Neither calculated nor measured, every value below is a machine-learned model's estimate of what the named method would find. Some random noise has been added.

Property: binding energy (neutral defects, positive = bound); system: interstitial Cl next to interstitial Cl in diamond cubic Si (Fd-3m); ML-predicted HSE06 value: about 0.3 eV.
For a system consisting of the tungsten-cobalt pair (W_Ge–Co_Ge) in germanium, the ML-predicted HSE06 E_b (energy released on pairing) for neutral defects is 1.4 eV.
This section concerns the Ga(010)/CoSi(001) (FeSi structure) interface after the addition of N at 9.4 atoms per nm² (remark: not checked against measurements), whose work of separation (relaxed, with the impurity staying on whichever surface gives the lower energy) in ML-predicted r²SCAN is 1.22 J/m².
Checked the ML-predicted HSE06 neutral-pair binding energy (positive when the pair is more stable than its separate neutral parts) for the Pd adatom adjacent to an extra vanadium atom on the monolayer in 1L MoS2 and got 2.30 eV.
Within ML-predicted r²SCAN, the relaxed work of separation for a layer of AgMg(110) on a substrate of MoB2(10-14) (rhombohedral MoB2 structure) with 12.8 atoms/nm² of Cl sandwiched between them (remark: not checked against measurements) comes to about 0.3 J/m².
The entry for Co (hcp) on Si(001) with Zn substituting for Si at the interface (remark: an idealized interface) records the ML-predicted r²SCAN bulk-to-interface segregation energy as -2.61 eV.
The ML-predicted HSE06 result for the trap binding energy (last interstitial only, all species neutral, positive if trapped) of a dopant-vacancy complex of composition BeV in diamond-cubic Ge after capturing an interstitial F atom is 2.56 eV.
The ML-predicted HSE06 binding energy (positive if they attract) (between neutral defects) for a substitutional S dopant paired with a substitutional Cu dopant (S_Ge–Cu_Ge) in Ge is 2.00 eV.
Property: segregation energy (negative when the best interface site is more stable than a site inside the semiconductor); system: one Ge atom in place of a host Si atom where Er2Pt meets Si(001) (remark: an idealized interface); ML-predicted r²SCAN value: about -0.1 eV.
Using ML-predicted r²SCAN, we find that the segregation energy for TaS2 on Si(001) with the Te-on-Si substitution at the interface (remark: an idealized interface) is -1.7 eV.
According to ML-predicted HSE06, the binding energy (positive if they attract) (between neutral defects) for Hf on Ca's site next to interstitial N in CaF2 (Fm-3m) equals 5.94 eV.
The ML-predicted HSE06 result for the pairing energy (positive if bound) for neutral defects of the Te_{Si}–F_{i} center in Si (elemental silicon) is 1.06 eV.
According to ML-predicted HSE06, the pair binding energy (neutral pair from neutral constituents, isolated defects minus complex) for a N-for-Ge substitution adjacent to a Cu-for-Si substitution in zinc-blende Si0.5Ge0.5 (ordered mixed crystal) equals 2.15 eV.
Turning to a complex of one vacancy and two Sn and two B on adjoining lattice sites in diamond cubic Si, the ML-predicted HSE06 total binding energy (fully separated minus clustered, neutral charge states throughout) amounts to 3.42 eV.
The predicted relaxed interfacial work of separation for Pt(001) deposited over Cl impurities at 5.7e14 cm⁻² on SiO2(101) (α-cristobalite structure) (remark: not checked against measurements), using ML-predicted r²SCAN, is 0.1 J/m².
Applied to the Li interstitial where RhIn meets Si(001) (remark: an idealized interface), ML-predicted r²SCAN gives the interfacial dopant segregation energy as -1.0 eV.
This section concerns a film of Ag(111) on LaOBr(001) (matlockite structure) with 4.7e14 atoms/cm² of Mn at the interface (remark: this method failed a lab check: a work of adhesion's change between two substrates), whose work of adhesion (energy per area to part the interface into relaxed surfaces, leaving the impurity where the energy is lower) in ML-predicted r2SCAN+rVV10 is 0.7 J/m².
For reference, the ML-predicted HSE06 binding energy (positive if they attract) (between neutral defects) for a pair made of a Nb interstitial and a W-for-Ge substitution in zinc blende SiGe (F-43m, #216, atomically ordered alloy) is 2.2 eV.
